Estimated by a model fitted to DFT

formula & space group & system & method & result \\
\hline
bixbyite In2O3 & - & complex of molybdenum replacing an indium atom and rhenium on the indium site & ML-estimated HSE06 & binding energy (attraction positive) for Mo_In(+3) + Re_In(+3) → Mo_In–Re_In(+6) -2.7 eV \\
zircon-type HfSiO4 & - & As on the O sublattice in the first coordination shell of one C atom in an interstitial position & ML-HSE06 & binding energy of the pair in charge state +8 -2.53 eV \\
HfZrO4 & Pc & substitutional Y on the Zr sublattice beside Ge in place of one Hf atom, an ordered alloy & estimated HSE06 & association energy for Ge_Hf(+1) + Y_Zr(0) → Ge_Hf–Y_Zr(+1) 0.46 eV \\
anatase TiO2 & I41/amd & Y on Ti's site next to interstitial Ni & estimated HSE06 & binding energy with the Fermi level at mid-gap 0.22 eV \\
wurtzite AlN & - & extra, interstitial beryllium atom paired with interstitial potassium & surrogate HSE06 & binding energy of the neutral pair 0.61 eV \\
bulk 2H-WS2 & - & single Al atom replacing W and substitutional Ti on the W site side by side & estimated HSE06 & binding energy (positive if they attract) (Al_W(-2) + Ti_W(-1) → Al_W–Ti_W(-3)) -0.54 eV \\
3C-gallium monophosphide & - & vanadium interstitial paired with a phosphorus vacancy & ML-HSE06 & association energy for V_P[−1] + vanadiumᵢ[+1] → (V_P–vanadiumᵢ)[0] (positive means attraction) 2.13 eV \\
rutile GeO2 & P42/mnm & La_Ge-W_Ge pair & ML-predicted HSE06 & neutral-state association energy 3.16 eV \\
C & Fd-3m & K interstitial and a single As atom replacing C side by side & ML-HSE06 & energy released by the reaction As_C(+1) + K_i(+1) → As_C–K_i(+2) -1.36 eV \\
rutile SnO2 & - & substitutional cadmium on the tin sublattice paired with substitutional selenium on the oxygen sublattice & ML-predicted HSE06 & reaction energy gain for Cd_Sn(0) + Se_O(+2) → Cd_Sn–Se_O(+2) 3.32 eV \\
α-quartz SiO2 & - & first-neighbour pair formed by the Sc_Si substitutional defect and the Fe-on-Si substitution & ML-estimated HSE06 & binding energy of the complex formed via Fe_Si(+1) + Sc_Si(0) → Fe_Si–Sc_Si(+1) 0.8 eV \\
bulk hexagonal BN & - & chlorine replacing a nitrogen atom paired with tungsten on the boron site & ML-HSE06 & neutral complex dissociation energy 2.85 eV \\